| crystal | symmetry | system | functional | result |
|---|---|---|---|---|
| Rb8MgH2Se4S2 | Pm | - | ML-HSE06 | estimated band gap 2.88 eV |
| cubic C(100) on top of tetragonal WO3(001) | - | - | ML-r2SCAN+rVV10 with HSE06 band edges | valence offset (film less substrate) 1.10 eV |
| YCo5Si3 | P6_3/m | - | ML-r²SCAN | formation energy -0.47 eV per atom |
| calcium metaniobate | Pbcn | neutral O vacancy defect (Vac(O)), O-rich limit | ML-r²SCAN | formation energy 5.89 eV |
| Ba2SrB2Se6 | C2/m | - | ML-HSE06 | estimated band gap 2.44 eV |
| Ca6Mg2InGaAu2 | Imm2 | - | ML-r²SCAN | resistivity at 300 K 44.8 μΩ cm |
| InSe monolayer contacted by Pd(111) | - | - | ML-r2SCAN+rVV10 | unrelaxed work of separation 1.16 J/m² |
| SrZr12Fe3Ru3 | Cm | - | ML-r²SCAN | plasma frequency 1.72 eV |